Estimated by a model fitted to DFT

Q: What does estimated r2SCAN+rVV10 give for BaNb7O9(001) [P4/mmm] deposited on YPd3(100) [Pm-3m]?
A: The work per unit area to separate the interface into two free surfaces is 2.29 J/m2.

Task: estimate the estimated r2SCAN+rVV10 result for LuMg(111) [Pm-3m] deposited on germanium(111) [Fd-3m] (remark: this method failed a lab check: work of separation).
Answer: work per unit area to separate the interface into two free surfaces 2.62 J/m2